Predictions of a model fitted to DFT for real and hypothetical materials:

According to ML-hybrid DFT (HSE06), Ba4Ga8O19Te (Cc, no. 9) has a predicted minimum direct band gap with spin-orbit coupling of 4.53 eV. According to ML-r²SCAN+rVV10, the sodium yttrium protactinium sulfide NaY2PaS6 (R3, no. 146) has a predicted minimum direct band gap with spin-orbit coupling of 2.09 eV. At the ML-hybrid DFT (HSE06) level, NaSnF5 (C2/c) shows a predicted minimum direct band gap with spin-orbit coupling of 7.09 eV. According to ML-hybrid DFT (HSE06), InNa3O9Si3 (P42/mmc, no. 131) has a predicted minimum direct band gap with spin-orbit coupling of 5.51 eV. At the ML-hybrid DFT (HSE06) level, the sodium indium iodide NaIn2I3 (Immm, no. 71) shows a predicted minimum direct band gap with spin-orbit coupling of 2.18 eV. According to ML-r²SCAN+rVV10, Br4FrOSb (C2, no. 5) has a predicted minimum direct band gap with spin-orbit coupling of 2.03 eV. At the ML-hybrid DFT (HSE06) level, Y8Po3Te9 (I4/mmm) shows a predicted minimum direct band gap with spin-orbit coupling of 0.50 eV. At the ML-hybrid DFT (HSE06) level, Rb2PbBr3Cl (Immm) shows a predicted minimum direct band gap with spin-orbit coupling of 2.05 eV. At the ML-hybrid DFT (HSE06) level, the sodium lithium selenide NaLiSe (Pnma, no. 62) shows a predicted minimum direct band gap with spin-orbit coupling of 3.44 eV. At the ML-r²SCAN+rVV10 level, S4Sb5Se4Tl (Pc, no. 7) shows a predicted minimum direct band gap with spin-orbit coupling of 1.29 eV. At the ML-r²SCAN+rVV10 level, the tungsten platinum sulfide W3PtS8 (C2221, no. 20) shows a predicted minimum direct band gap with spin-orbit coupling of 0.98 eV. According to ML-DFT (r2SCAN), MoNaO8SY (I-4, no. 82) has a predicted minimum direct band gap with spin-orbit coupling of 3.91 eV. According to ML-hybrid DFT (HSE06), the cesium lead bismuth chloride CsPbBiCl6 (P-31c, no. 163) has a predicted minimum direct band gap with spin-orbit coupling of 3.61 eV. According to ML-hybrid DFT (HSE06), Li2WS3(TeS3) (Imm2) has a predicted minimum direct band gap with spin-orbit coupling of 2.18 eV. According to ML-hybrid DFT (HSE06), the potassium calcium niobium selenide K3Ca2NbSe6 (C2/m, no. 12) has a predicted minimum direct band gap with spin-orbit coupling of 1.58 eV. At the ML-r²SCAN+rVV10 level, Pb2S3Sb2Se2 (P-3m1, no. 164) shows a predicted minimum direct band gap with spin-orbit coupling of 0.14 eV. At the ML-r²SCAN+rVV10 level, Ba3F2Ga2O5 (I4/mmm, no. 139) shows a predicted minimum direct band gap with spin-orbit coupling of 2.90 eV. According to ML-r²SCAN+rVV10, the cesium potassium indium chloride CsK2InCl6 (R-3, no. 148) has a predicted minimum direct band gap with spin-orbit coupling of 4.55 eV. At the ML-DFT (r2SCAN) level, Fr2NaO4Sb (P21/m, no. 11) shows a predicted minimum direct band gap with spin-orbit coupling of 3.11 eV. At the ML-hybrid DFT (HSE06) level, the calcium cadmium oxide Ca4CdO9 (P2/c, no. 13) shows a predicted minimum direct band gap with spin-orbit coupling of 4.70 eV. At the ML-r²SCAN+rVV10 level, KBiMgCl6 (P-31c) shows a predicted minimum direct band gap with spin-orbit coupling of 3.47 eV. At the ML-DFT (r2SCAN) level, Rb4Cd3F10 (I4/mmm) shows a predicted minimum direct band gap with spin-orbit coupling of 5.03 eV. At the ML-DFT (r2SCAN) level, AgAc4AuO8 (Cmmm) shows a predicted minimum direct band gap with spin-orbit coupling of 1.58 eV. At the ML-r²SCAN+rVV10 level, CuAgMo6W2Se17 (P-6m2) shows a predicted minimum direct band gap with spin-orbit coupling of 0.46 eV. According to ML-hybrid DFT (HSE06), Ge2I6Mn (P-31m, no. 162) has a predicted minimum direct band gap with spin-orbit coupling of 2.75 eV. According to ML-DFT (r2SCAN), BNaO14S4 (P21/c, no. 14) has a predicted minimum direct band gap with spin-orbit coupling of 6.61 eV. According to ML-hybrid DFT (HSE06), the indium tin selenide In2Sn2Se5 (C2/m, no. 12) has a predicted minimum direct band gap with spin-orbit coupling of 0.50 eV. At the ML-DFT (r2SCAN) level, K3SbSe3 (P212121, no. 19) shows a predicted minimum direct band gap with spin-orbit coupling of 2.41 eV. According to ML-hybrid DFT (HSE06), CsTl2InCl6 (R-3) has a predicted minimum direct band gap with spin-orbit coupling of 4.77 eV. According to ML-DFT (r2SCAN), the potassium scandium tin fluoride KScSn2F8 (P-1, no. 2) has a predicted minimum direct band gap with spin-orbit coupling of 4.14 eV. According to ML-r²SCAN+rVV10, AlBrTe (C2/m, no. 12) has a predicted minimum direct band gap with spin-orbit coupling of 2.61 eV. At the ML-hybrid DFT (HSE06) level, ordered Zr0.5Ti0.5PtSb (Pm, no. 6) shows a predicted minimum direct band gap with spin-orbit coupling of 1.52 eV.